Machine-learning estimates, not calculations

F-43m InP(111)B on F-43m GaSb(111)B | estimated r2SCAN+rVV10 | W_sep 1.5 J m⁻²
P63/mmc PtSn(10-10) on Pm-3m TmIn3(110) | estimated r2SCAN+rVV10 | W_sep 1.9 J m⁻²
film of trigonal Ti2O(0001) on cubic CoAl(110) | estimated r2SCAN+rVV10 | W_sep 4.8 J m⁻²
film of cubic ZrMo2(111) on monoclinic HfSe3(001) | estimated r2SCAN+rVV10 (remark: this method failed a lab check: work of separation) | W_sep 2.7 J m⁻²
film of tetragonal Zr3Te(101) on hexagonal LaGa2(10-11) | estimated r2SCAN+rVV10 | W_sep 2.2 J m⁻²
film of tetragonal Ta5Si3(110) on rhombohedral PtTe(0001) | estimated r2SCAN+rVV10 | W_sep 2.2 J m⁻²
I4/mcm Co2B(110) on P-3m1 CaMg2N2(10-11) | estimated r2SCAN+rVV10 (remark: this method failed a lab check: work of separation) | W_sep 2.1 J m⁻²
P6/mmm ZrB2(10-11) on Fm-3m HfN(100) | estimated r2SCAN+rVV10 | W_sep 2.5 J m⁻²
film of cubic KZnF3(100) on tetragonal AgIn5Se8(001) | estimated r2SCAN+rVV10 | W_sep 0.5 J m⁻²
Cmcm TiSi2(010) on Fm-3m SnTe(100) | estimated r2SCAN+rVV10 (remark: this method failed a lab check: work of separation) | W_sep 1.6 J m⁻²
film of rhombohedral Y2C(10-14) on tetragonal Mo5Si3(110) | estimated r2SCAN+rVV10 | W_sep 2.7 J m⁻²
film of cubic Fe3O4(100) on antifluorite K2Te(110) | estimated r2SCAN+rVV10 (remark: this method failed a lab check: work of separation) | W_sep 0.7 J m⁻²
Fdd2 Y3Ge5(010) on C2/c YNbO4(010) | estimated r2SCAN+rVV10 (remark: this method failed a lab check: work of separation) | W_sep 1 J m⁻²
CuZn(110) on a B-terminated ZrB2(0001) substrate | estimated r2SCAN+rVV10 (remark: this method has passed no lab check, and failed one on pairs that react) | W_sep 3.7 J m⁻²
film of rhombohedral KErTe2(0001) on orthorhombic Sn2S3(001) | estimated r2SCAN+rVV10 | W_sep 0.4 J m⁻²
film of hexagonal Hf2S(10-12) on cubic RbBr(100) | estimated r2SCAN+rVV10 (remark: this method failed a lab check: work of separation) | W_sep 0.6 J m⁻²
W(110) on Mo-ended SrMoO3(001) (cubic perovskite structure) | estimated r2SCAN+rVV10 (remark: this method has passed no lab check, and failed one on pairs that react) | W_sep 3.2 J m⁻²
film of L12 ScRh3(100) on tetragonal Cr5B3(001) | estimated r2SCAN+rVV10 | W_sep 6.2 J m⁻²
film of cubic Si(111) on monoclinic YNbO4(22-1) | estimated r2SCAN+rVV10 | W_sep 1.8 J m⁻²
film of tetragonal Fe2B(001) on orthorhombic Y3Ge5(011) | estimated r2SCAN+rVV10 | W_sep 3 J m⁻²
film of rhombohedral MgPSe3(0001) on 4H SiC(0001)A | estimated r2SCAN+rVV10 | W_sep 0.9 J m⁻²
film of hexagonal Tm(0001) on cubic BaSe(100) | estimated r2SCAN+rVV10 (remark: this method failed a lab check: work of separation) | W_sep 0.9 J m⁻²
Fm-3m LaMg3(110) on Pm-3m HoHg(110) | estimated r2SCAN+rVV10 | W_sep 2 J m⁻²
Pm-3n Mo3Ge(111) on R-3m Ge4As2Te7(0001) | estimated r2SCAN+rVV10 (remark: this method failed a lab check: work of separation) | W_sep 2.7 J m⁻²